Machine-learning estimates, not calculations

formula  theory  remark  work of separation [J/m²]
Ca3WO6(010)/NdB3O6(10-1) interface  estimated r2SCAN+rVV10  -  1.09
Ti2Se(100)/Ag(111) interface  estimated r2SCAN+rVV10  -  2.16
Ni3B(010)/ZrRu(100) interface  estimated r2SCAN+rVV10  -  5.22
Ti4O5(101)/Nb(110) interface  estimated r2SCAN+rVV10  -  3.48
WB2(10-12)/hexagonal Si3N4(10-10) interface  estimated r2SCAN+rVV10  this method failed a lab check: work of separation  3.1
bcc W(110)/ZnAl2S4(100) interface  estimated r2SCAN+rVV10  this method failed a lab check: work of separation  2.34
R-3m MgAl2Se4(0001) on P42/mnm SnO2(110)  estimated r2SCAN+rVV10  -  0.32
Ca(111)/TiSi2(010) (C49 structure)  estimated r2SCAN+rVV10  this method has passed no lab check, and failed one on pairs that react  2.02
YbSi2(11-21)/Ag(110) interface  estimated r2SCAN+rVV10  -  1.77
Ti3AlC2(0001)/ZnSnP2(110) interface  estimated r2SCAN+rVV10  this method failed a lab check: work of separation  3.14
Fm-3m Ag(100) on P-43m Cu3NbSe4(100)  estimated r2SCAN+rVV10  this method failed a lab check: work of separation  1.05
PtSb(10-11)/Bi2O2Te(101) interface  estimated r2SCAN+rVV10  this method failed a lab check: work of separation  1.34